Properties predicted by machine learning for possibly hypothetical materials (not calculations).

[ML-DFT (r2SCAN)] Ag alloyed with K (T = 600 K): free energy of segregation to grain boundaries = -0.8 eV
[ML-DFT (r2SCAN)] Ni alloyed with B (T = 700 K): free energy of segregation to grain boundaries = -1.6 eV
[ML-DFT (r2SCAN)] P in Ni at 900 K: free energy of segregation to grain boundaries = -1.0 eV
[ML-DFT (r2SCAN)] Cu alloyed with Ga (T = 450 K): free energy of segregation to grain boundaries = -0.2 eV
[ML-DFT (r2SCAN)] Sn in Al at 550 K: free energy of segregation to grain boundaries = -0.7 eV
[ML-DFT (r2SCAN)] W alloyed with Hg (T = 400 K): free energy of segregation to grain boundaries = -1.8 eV
[ML-DFT (r2SCAN)] Pd alloyed with N (T = 600 K): free energy of segregation to grain boundaries = -0.4 eV
[ML-DFT (r2SCAN)] Ni alloyed with Au (T = 850 K): free energy of segregation to grain boundaries = -0.6 eV
[ML-DFT (r2SCAN)] Cd in Pt at 600 K: free energy of segregation to grain boundaries = -0.2 eV
[ML-DFT (r2SCAN)] Cu alloyed with Ga (T = 800 K): free energy of segregation to grain boundaries = -0.2 eV
[ML-DFT (r2SCAN)] Be in Au at 550 K: free energy of segregation to grain boundaries = -0.5 eV
[ML-DFT (r2SCAN)] Ag alloyed with Tl (T = 500 K): free energy of segregation to grain boundaries = -0.3 eV
[ML-DFT (r2SCAN)] Rh alloyed with Tl (T = 800 K): free energy of segregation to grain boundaries = -0.8 eV
[ML-DFT (r2SCAN)] Mg in Ag at 700 K: free energy of segregation to grain boundaries = -0.1 eV
[ML-DFT (r2SCAN)] Co alloyed with Ga (T = 900 K): free energy of segregation to grain boundaries = -0.2 eV
[ML-DFT (r2SCAN)] Ni alloyed with H (T = 800 K): free energy of segregation to grain boundaries = -0.3 eV
[ML-DFT (r2SCAN)] Ni alloyed with Tc (T = 500 K): free energy of segregation to grain boundaries = -0.2 eV
[ML-DFT (r2SCAN)] Co alloyed with Tl (T = 400 K): free energy of segregation to grain boundaries = -0.9 eV
[ML-DFT (r2SCAN)] Ti alloyed with Sb (T = 400 K): free energy of segregation to grain boundaries = -0.3 eV
[ML-DFT (r2SCAN)] Ru alloyed with H (T = 400 K): free energy of segregation to grain boundaries = -0.5 eV
[ML-DFT (r2SCAN)] Ir alloyed with N (T = 700 K): free energy of segregation to grain boundaries = -1.1 eV
[ML-DFT (r2SCAN)] H in Rh at 600 K: free energy of segregation to grain boundaries = -0.4 eV
[ML-DFT (r2SCAN)] Ag alloyed with Cr (T = 650 K): free energy of segregation to grain boundaries = 0.0 eV
[ML-DFT (r2SCAN)] Be in Ti at 750 K: free energy of segregation to grain boundaries = -0.4 eV